Compound	Symmetry	Method	G [GPa]
L21 InAg2Dy	-	ML-r2SCAN meta-GGA	28
RuLaP	P-62m	ML-r2SCAN meta-GGA	55